Compound & Symmetry & Theory & v_l [km/s] \\
\hline
Cr2Zn3V2Sc2C3 & C2 & ML-r²SCAN & 6.73 \\
PdNiO4 & P-1 & ML-r²SCAN+U & 5.92 \\
FeCoRuGa intermetallic & F-43m & ML-r²SCAN & 5.88 \\
RhCu4Al5 intermetallic & P4/mmm & ML-r²SCAN & 6.02 \\
TaOBr3 & P-421m & ML-r²SCAN+rVV10 & 2.88 \\
ZnTi6N4 (zinc titanium nitride) & Cmcm & ML-r²SCAN & 8.49 \\
Si10H18F2O8Cd & P21/c & ML-r²SCAN+rVV10 & 3.48 \\
Dy15SbO24 & R3 & ML-r²SCAN & 5.18 \\
HfAgZn2 & P4/mmm & ML-r²SCAN & 4.15 \\
CeV3O9 (cerium vanadium oxide) & C2/m & ML-r²SCAN+U & 5.19 \\
Sr2GeIn2 & C2/m & ML-r²SCAN & 3.63 \\
SrSbRhIr2 & I-4m2 & ML-r²SCAN & 4.25 \\
Hg16H14BN6Sn & P-1 & ML-r²SCAN+rVV10 & 2.07 \\
Y5Au4Se & I4/m & ML-r²SCAN & 3.70 \\
Sc3Co2CrGe3 (scandium cobalt chromium germanide) & P-62m & ML-r²SCAN & 5.82 \\
Ag2Li3FeO4 (silver lithium iron oxide) & Pnnm & ML-r²SCAN+U & 5.28 \\
ZrTl2I2Br4 & P1 & ML-r²SCAN+rVV10 & 2.09 \\
Hf2Cr2C3 & C2/m & ML-r²SCAN & 6.17 \\
AgCuO (silver copper oxide) & I4/mmm & ML-r²SCAN & 3.69 \\
U2Ir3Al intermetallic & R-3m & ML-r²SCAN & 4.18 \\
CoCrAs4O12 & P1 & ML-r²SCAN+U & 5.16 \\
SrCo2Pt2 & I4/mmm & ML-r²SCAN & 3.96 \\
Ta3H7AsS & P212121 & ML-r²SCAN+rVV10 & 4.19 \\
LaCr2Si & Cmcm & ML-r²SCAN & 4.89 \\
Hf6Os7Al16 intermetallic & Fm-3m & ML-r²SCAN & 5.25 \\
NaAs (sodium arsenide) & I41md & ML-r²SCAN & 3.62 \\
kanonaite (AlMnSiO5) & - & ML-r²SCAN+U & 8.11 \\
SnBa2Se3F2 & Pnma & ML-r²SCAN & 3.60 \\
Sr5Co4MoO15 (strontium cobalt molybdenum oxide) & C2/m & ML-r²SCAN+U & 6.79 \\
Al4In3N (aluminum indium nitride) & R-3m & ML-r²SCAN & 4.28 \\
Y2GeSe & I41/amd & ML-r²SCAN+rVV10 & 5.09 \\
TiAuCoPd intermetallic & Pmmm & ML-r²SCAN & 4.98 \\